A fitted model's guesses for known or invented materials (not first-principles results)

We ran ML-r²SCAN on SnGa4Pt3Y2 [P-4m2] and found that its bulk modulus B0 is 122 GPa.
We ran ML-r2SCAN+rVV10 with HSE06 band edges on TiN(001)/Ca-terminated CaZrO3(010) (orthorhombic perovskite type) and found that its electron injection barrier is 0.92 eV.